Estimated by a model fitted to DFT

- film of Nb(110) on SrN₂O₆(110): ML-r²SCAN+rVV10 (remark: this method failed a lab check: work of separation) work of separation 3.03 J/m²
- Fd-3m ZnGa2O4(100) on I4mm Pb2ZrTiO6(110) [perovskite (100)]: ML-r²SCAN+rVV10 work of separation 2.24 J/m²
- film of RbCl(100) on Li₂AgSb(100): ML-r²SCAN+rVV10 work of separation 0.51 J/m²
- Pm-3m VIr3(110) on I41/amd TiO2(112): ML-r²SCAN+rVV10 (remark: this method failed a lab check: work of separation) work of separation 1.87 J/m²
- film of BaAg₅(112̄1) on SrZnO₂(100): ML-r²SCAN+rVV10 (remark: this method failed a lab check: work of separation) work of separation 1.1 J/m²
- film of Y₂C(0001) on Ba₂ZnAs₂(010): ML-r²SCAN+rVV10 (remark: this method failed a lab check: work of separation) work of separation 0.91 J/m²
- film of Nb₄N₅(100) on KAs(001): ML-r²SCAN+rVV10 (remark: this method failed a lab check: work of separation) work of separation 0.73 J/m²
- film of SrPd₂(100) on InAs(100): ML-r²SCAN+rVV10 (remark: this method failed a lab check: work of separation) work of separation 2.08 J/m²
- film of MoC(101̄0) on PdAs₂(111): ML-r²SCAN+rVV10 work of separation 2.5 J/m²
- film of Nb₃Sn(100) on Sr₄As₂O(001): ML-r²SCAN+rVV10 (remark: this method failed a lab check: work of separation) work of separation 1.41 J/m²
- film of Ni₂In₃(101̄0) on Hf(101̄0): ML-r²SCAN+rVV10 work of separation 3.46 J/m²
- La(001) coating on YTaO₄(010): ML-r²SCAN+rVV10 (remark: this method failed a lab check: a work of adhesion's change between two substrates) work of separation 1.2 J/m²
- film of TiTe₂(0001) on NaF(100): ML-r²SCAN+rVV10 (remark: this method failed a lab check: work of separation) work of separation 0.19 J/m²
- film of NdMg₂(111) on Ti₃SiC₂(0001): ML-r²SCAN+rVV10 work of separation 3.36 J/m²
- film of Pt₂B(0001) on SnSe₂(0001): ML-r²SCAN+rVV10 (remark: this method failed a lab check: work of separation) work of separation 1.26 J/m²
- TiAl(101) coating on W₂B(101): ML-r²SCAN+rVV10 (remark: this method has passed no lab check, and failed one on pairs that react) work of separation 4.47 J/m²